P19H14F3N3 in P-1 was studied in ML-r2SCAN+rVV10, where its hole eff. mass equals 5.5 m₀.
Within ML-DFT-r2SCAN, the (11-2) surface plane of ZnScF5 in C2/c is found to have an ionization energy of 8.87 eV.
Interstitial Se (Se_{i}) diffusion in LaAl3Se6 in P21/m (path: the easiest) was studied in ML-r2SCAN+rVV10 on a learned potential's paths, where its migration barrier equals 0.43 eV.
the ML tungsten disulfide–a-B0.6Hf0.4O1.7 interface was studied in ML-r2SCAN with hybrid band edges (remark: a learned potential made the glass; this method failed a lab check), where its conduction band offset (CBO, barrier for electrons) equals 2.25 eV.